Estimated by a model fitted to DFT

formula  space group  system  theory  remark  result
C  Fd-3m  Mg on C's site next to interstitial Cu  ML-hybrid DFT (HSE06)  shallow levels aren't counted  (-/0) level's depth below the conduction band minimum 2.96 eV
w-aluminum nitride  -  hydrogen-silver pair (H$_\text{i}$–Ag$_\text{Al}$)  ML-hybrid DFT (HSE06)  shallow levels aren't counted  (-/0) level's depth below the conduction band minimum 4.08 eV
monoclinic hafnia  P2$_1$/c  cobalt-fluorine pair (Co$_\text{i}$–F$_\text{O}$)  estimated hybrid DFT (HSE06)  shallow levels aren't counted  (0/+) level's depth below the conduction band minimum 0.99 eV
zinc-blende gallium(III) phosphide  F$\bar{4}$3m  hydrogen-indium pair (H$_\text{i}$–In$_\text{Ga}$)  ML-predicted hybrid DFT (HSE06)  shallow levels aren't counted  (-/+) level's depth below the conduction band minimum 0.95 eV
monoclinic ZrO2  P21/c  B on Zr's site next to interstitial K  ML-predicted hybrid DFT (HSE06)  shallow levels aren't counted  (+/2+) level's depth below the conduction band minimum 4.69 eV
rutile germania  -  iron-silicon pair (Fe$_\text{i}$–Si$_\text{Ge}$)  ML-predicted hybrid DFT (HSE06)  shallow levels aren't counted  (2+/3+) level's depth below the conduction band minimum 2.95 eV
wurtzite gallium(III) nitride  -  gallium divacancy (v$_\text{Ga}$–v$_\text{Ga}$)  surrogate hybrid DFT (HSE06)  shallow levels aren't counted  (3-/2-) level's depth below the conduction band minimum 0.7 eV
4H-silicon carbide  P6$_3$mc  gallium-barium pair (Ga$_\text{Si}$–Ba$_\text{C}$)  ML-predicted hybrid DFT (HSE06)  shallow levels aren't counted  (+/2+) level's depth below the conduction band minimum 3.03 eV
zinc-blende ZnS  F-43m  C on Zn's site next to Hf on Zn's site  surrogate hybrid DFT (HSE06)  shallow levels aren't counted  (2+/4+) level's depth below the conduction band minimum 2.68 eV
α-SnO  P4/nmm  C on O's site next to Ti on Sn's site  ML-hybrid DFT (HSE06)  shallow levels aren't counted  (0/4+) level's depth below the conduction band minimum 0.36 eV
HfZrO4  Pc  Y on Hf's site next to interstitial N, an ordered alloy  ML-estimated hybrid DFT (HSE06)  shallow levels aren't counted  (2-/0) level's depth below the conduction band minimum 2.84 eV
zinc-blende boron arsenide  -  scandium-carbon pair (Sc$_\text{B}$–C$_\text{As}$)  surrogate hybrid DFT (HSE06)  shallow levels aren't counted  (-/0) level's depth below the conduction band minimum 1.65 eV
hexagonal La2O3  P-3m1  W on La's site next to interstitial Ni  ML-estimated hybrid DFT (HSE06)  shallow levels aren't counted  (0/+) level's depth below the conduction band minimum 1.16 eV
wurtzite beryllia  P6$_3$mc  oxygen-gallium pair (O$_\text{i}$–Ga$_\text{Be}$)  surrogate hybrid DFT (HSE06)  shallow levels aren't counted  (+/2+) level's depth below the conduction band minimum 9.3 eV
zinc-blende InP  F-43m  vacancy of P next to interstitial Li  estimated hybrid DFT (HSE06)  shallow levels aren't counted  (0/2+) level's depth below the conduction band minimum 0.56 eV
alpha-Al2O3  R-3c  Ge on Al's site next to Re on Al's site  ML-hybrid DFT (HSE06)  shallow levels aren't counted  (-/+) level's depth below the conduction band minimum 2.72 eV
wurtzite zinc(II) oxide  P6$_3$mc  silicon-carbon pair (Si$_\text{Zn}$–C$_\text{Zn}$)  ML-estimated hybrid DFT (HSE06)  shallow levels aren't counted  (2+/4+) level's depth below the conduction band minimum 1.09 eV
beta-Ga2O3  C2/m  Ti on Ga's site next to interstitial F  ML-predicted hybrid DFT (HSE06)  shallow levels aren't counted  (0/+) level's depth below the conduction band minimum 3.4 eV
Si$_2$N$_2$O (disilicon dinitride oxide)  Cmc2$_1$  nitrogen-silver pair (N$_\text{O}$–Ag$_\text{Si}$)  estimated hybrid DFT (HSE06)  shallow levels aren't counted  (3-/2-) level's depth below the conduction band minimum 2.6 eV
CaF$_2$ (calcium fluoride)  Fm$\bar{3}$m  beryllium-phosphorus pair (Be$_\text{i}$–P$_\text{F}$)  ML-estimated hybrid DFT (HSE06)  shallow levels aren't counted  (2+/4+) level's depth below the conduction band minimum 6.75 eV
cubic aluminum arsenide  -  sodium-oxygen pair (Na$_\text{i}$–O$_\text{As}$)  ML-predicted hybrid DFT (HSE06)  shallow levels aren't counted  (0/2+) level's depth below the conduction band minimum 1.31 eV
fluorite cerium dioxide  -  chromium-tellurium pair (Cr$_\text{i}$–Te$_\text{O}$)  ML-hybrid DFT (HSE06)  shallow levels aren't counted  (2+/3+) level's depth below the conduction band minimum 1.58 eV
cubic yttria  Ia$\bar{3}$  niobium-calcium pair (Nb$_\text{Y}$–Ca$_\text{Y}$)  ML-predicted hybrid DFT (HSE06)  shallow levels aren't counted  (-/0) level's depth below the conduction band minimum 1.23 eV
low quartz (silicon dioxide)  -  sodium-lithium pair (Na$_\text{i}$–Li$_\text{i}$)  ML-estimated hybrid DFT (HSE06)  shallow levels aren't counted  (0/2+) level's depth below the conduction band minimum 2.66 eV